Estimates, from a fitted model

# ML-estimated elastic stiffness constant C12 [GPa]
SiF3.99Cl0.01: 3.6
CsNaZnF4: 25
RbCaNiF5: 30
MnSn: 34
Ta0.82W0.18: 170
Sr(BrO3)2: 23
SiPt2O4: 160
Si2.5Co10.5 (R-3m): 170
Zr0.95Ti0.05C0.99: 100
Al2La2Bi2Se9: 26
LaB1.92O0.05 (P6/mmm, no. 191): 49
PbMg0.5Nb0.5O3: 80
Mg0.97Mn0.03O2H2: 43
F: 3.6
Cr2In3SbAs4: 43
Zr3Ge (Pm-3n, no. 223): 69
DyCo2B2C: 130
SbSe2: 16
CrFePd: 120
Na0.9Li0.1F: 24
YPd: 71
V0.9Cr0.1: 120
SbBr5: 6.1
AgTeAu2: 76